A fitted model's guesses for possibly hypothetical materials

We ran ML-HSE on a (001)-oriented surface of CsLa2CuTe4 [Cmcm] (from the bulk band edges) and found that its ionization energy is 4.82 eV.
We ran ML-HSE on a (11-2)-oriented surface of InSc3(BO3)4 [P-1] (from the bulk band edges) and found that its ionization energy is 8.33 eV.
We ran ML-r²SCAN on a (001)-oriented surface of SrLu2O4 [Pnma] (from the bulk band edges) and found that its ionization energy is 5.47 eV.
We ran ML-HSE on the (110) surface of Ba2Nb2O7 [Cmc21] (from the bulk band edges) and found that its ionization energy is 6.56 eV.
We ran ML-HSE on a (001)-oriented surface of Ba6Sr2CaMg3B8O24 [Pmm2] (from the bulk band edges) and found that its ionization energy is 5.04 eV.
We ran ML-r²SCAN on the (11-1) surface of H27C24BrCl2O6 [C2/c] (from the bulk band edges) and found that its ionization energy is 5.75 eV.
We ran ML-r²SCAN+rVV10 on the (0001) surface of NaAgI2 [R-3m] (from the bulk band edges) and found that its ionization energy is 6.21 eV.
We ran ML-HSE on a (001)-oriented surface of AgBiO2 [C2/c] (from the bulk band edges) and found that its ionization energy is 5.39 eV.
We ran ML-r²SCAN on the (010) surface of Bi2O2(WO4) [Ccce] (from the bulk band edges) and found that its ionization energy is 6.71 eV.
We ran ML-r²SCAN+rVV10 on a (11-20)-oriented surface of Cd2TeS [R3m] (from the bulk band edges) and found that its ionization energy is 5.35 eV.
We ran ML-HSE on a (10-11)-oriented surface of Sc2MoO6 [P321] (from the bulk band edges) and found that its ionization energy is 8.72 eV.
We ran ML-HSE on a (102)-oriented surface of HoBi2O4Br [P4/mmm] (from the bulk band edges) (remark: 4f levels left out) and found that its ionization energy is 6.35 eV.
We ran ML-HSE on a (110)-oriented surface of MgMo2O4 [Fd-3m] (from the bulk band edges) and found that its ionization energy is 5.04 eV.
We ran ML-r²SCAN on a (110)-oriented surface of LiAlO2 [Ia-3d] (from the bulk band edges) and found that its ionization energy is 6.94 eV.
We ran ML-HSE on a (100)-oriented surface of K3TlLa2O6 [C2/m] (from the bulk band edges) and found that its ionization energy is 4.39 eV.
We ran ML-HSE on a (001)-oriented surface of TlCrGeSeS3 [P21/m] (from the bulk band edges) and found that its ionization energy is 4.67 eV.
When a (111)-oriented surface of Na4Cu3GaO8 [P2/m] (from the bulk band edges) is calculated with ML-HSE, the ionization energy is 6.30 eV.
We ran ML-r²SCAN on the (110) surface of Dy2Zn(SO4)2(TeO3)2 [P-1] (from the bulk band edges) (remark: 4f levels left out) and found that its ionization energy is 7.66 eV.
We ran ML-HSE on a (111)-oriented surface of Nd7S6Cl9 [P2/c] (from the bulk band edges) (remark: 4f levels left out) and found that its ionization energy is 6.27 eV.
When a (10-10)-oriented surface of TiCd2PtClF9 [P63mc] (from the bulk band edges) is calculated with ML-HSE, the ionization energy is 7.89 eV.
We ran ML-HSE on a (010)-oriented surface of Ba(N3)Cl [P21/m] (from the bulk band edges) and found that its ionization energy is 6.76 eV.
When the (20-1) surface of Ca2AsPO7 [Cm] (from the bulk band edges) is calculated with ML-r²SCAN, the ionization energy is 7.12 eV.
We ran ML-r²SCAN+rVV10 on the (-112) surface of C32H26O6 [P-1] (from the bulk band edges) and found that its ionization energy is 5.51 eV.
When a (101)-oriented surface of MgCdPbO4 [Imma] (from the bulk band edges) is calculated with ML-HSE, the ionization energy is 5.94 eV.
When a (10-10)-oriented surface of Be3Zn3Hg2Se6S2 [P321] (from the bulk band edges) is calculated with ML-r²SCAN+rVV10, the ionization energy is 5.93 eV.
When a (010)-oriented surface of SrZnSnSe4 [I222] (from the bulk band edges) is calculated with ML-r²SCAN+rVV10, the ionization energy is 5.95 eV.
When a (11-20)-oriented surface of CdGaSbSe [R3m] (from the bulk band edges) is calculated with ML-HSE, the ionization energy is 5.17 eV.
We ran ML-r²SCAN+U on a (10-1)-oriented surface of CaFe2Ni2F7 [Cm] (from the bulk band edges) and found that its ionization energy is 4.35 eV.
We ran ML-HSE on the (010) surface of ZnHf2O5 [Pca21] (from the bulk band edges) and found that its ionization energy is 8.01 eV.
When a (131)-oriented surface of K3NaCe2S6 [C2/m] (from the bulk band edges) is calculated with ML-HSE, the ionization energy is 5.60 eV.
When the (010) surface of C12H17KO [P21] (from the bulk band edges) is calculated with ML-HSE, the ionization energy is 5.44 eV.
When a (110)-oriented surface of Sc2TiSnRuO9 [Cm] (from the bulk band edges) is calculated with ML-HSE, the ionization energy is 6.79 eV.